Output of a DFT surrogate for possibly hypothetical materials (not first-principles results)

When a-Si0.47Sr0.39Ta0.09Ti0.05O1.655 is calculated with an ML model of a learned potential, the mass per unit volume is 3.85 g/cc.